Compound; Symmetry; System; Functional; Remark; Result
tetragonal MgGa2SiAs4; I-42m; Rh_i defect, at the chemical potential limit most favorable to the defect; ML-r2SCAN with HSE06 band edges; further charges may be stable; formation energy for EF in the middle of the band gap 2.64 eV
monoclinic BeSiAsP; Cc; C_P defect; an ML model of the study of a defect (r2SCAN, against HSE06's band edges); further charges may be stable; E_f(defect) at EF = (EV + EC)/2 for the most favorable chemical potentials 1.54 eV
cubic HgCd3Te4; P-43m; Sm_Hg defect, at the chemical potential limit most favorable to the defect; ML-r2SCAN+rVV10 with HSE06 band edges; further charges may be stable; formation energy for EF in the middle of the band gap 1.32 eV
monoclinic CuPt2S4; P2/m; Se_S defect, at the chemical potential limit most favorable to the defect; ML-r2SCAN with HSE06 band edges; further charges may be stable; formation energy for EF in the middle of the band gap 0.10 eV
monoclinic Ag2In2Se3S; C2; H_i defect; an ML model of the study of a defect (r2SCAN+rVV10, against HSE06's band edges); further charges may be stable; E_f(defect) at EF = (EV + EC)/2 for the most favorable chemical potentials 1.14 eV
monoclinic Si13As9; C2/m; Si_i defect, at the chemical potential limit most favorable to the defect; ML-r2SCAN+rVV10 with HSE06 band edges; further charges may be stable; formation energy for EF in the middle of the band gap 2.31 eV
trigonal Ge3TeSe2; P3m1; H_Se defect, at the chemical potential limit most favorable to the defect; ML-r2SCAN+rVV10 with HSE06 band edges; further charges may be stable; formation energy for EF in the middle of the band gap 1.51 eV
triclinic K2Sr3LiTe2Se3; P1; v_Li defect, at the chemical potential limit most favorable to the defect; ML-r2SCAN with HSE06 band edges; further charges may be stable; formation energy for EF in the middle of the band gap 0.51 eV
GaGeTe; R-3m; Bi on Te's site, in the growth that favours it most; ML-r2SCAN+rVV10 with HSE06 band edges; further charges may be stable; formation energy for EF in the middle of the band gap 0.23 eV
SnC; P63mc; Sn vacancy, in the growth that favours it most; ML-r2SCAN with HSE06 band edges; further charges may be stable; formation energy for EF in the middle of the band gap 4.64 eV
rhombohedral Sn2TeI2; R-3m; H_i defect; an ML model of the study of a defect (r2SCAN+rVV10, against HSE06's band edges); further charges may be stable; E_f(defect) at EF = (EV + EC)/2 for the most favorable chemical potentials 1.48 eV
monoclinic Hg6H12O; Pc; La_Hg defect; an ML model of the study of a defect (r2SCAN+rVV10, against HSE06's band edges); further charges may be stable; E_f(defect) at EF = (EV + EC)/2 for the most favorable chemical potentials 2.05 eV
BeTe; F-43m; interstitial F, in the growth that favours it most; ML-r2SCAN with HSE06 band edges; further charges may be stable; formation energy for EF in the middle of the band gap 1.98 eV
cubic BiRhS; P2_13; F_S defect, at the chemical potential limit most favorable to the defect; ML-r2SCAN with HSE06 band edges; further charges may be stable; formation energy for EF in the middle of the band gap 1.25 eV
hexagonal BaSn3O4; P-62c; Ge_i defect; an ML model of the study of a defect (r2SCAN, against HSE06's band edges); further charges may be stable; E_f(defect) at EF = (EV + EC)/2 for the most favorable chemical potentials 3.36 eV
tetragonal CuGa3As2Se2; P-4m2; As_Se defect, at the chemical potential limit most favorable to the defect; ML-r2SCAN+rVV10 with HSE06 band edges; further charges may be stable; formation energy for EF in the middle of the band gap 0.46 eV